Estimated by a model fitted to DFT

When the Ca(111)/YSi(010) interface is calculated with surrogate r2SCAN+rVV10 (remark: this method has passed no lab check, and failed one on pairs that react), the ideal work of separation (W_sep) is 1.21 J/m².
When a TaO₂(101)/FeNi₃(111) junction is calculated with surrogate r2SCAN+rVV10, the separation work is 2.89 J/m².
We ran surrogate r2SCAN+rVV10 on a SrGd₂O₄(001)/BAs(110) junction and found that its separation work is 1.16 J/m².
We ran surrogate r2SCAN+rVV10 on the Al(001)/Sn-terminated Zr₂SnC(0001) interface (remark: this method has passed no lab check, and failed one on pairs that react) and found that its ideal work of separation (W_sep) is 2 J/m².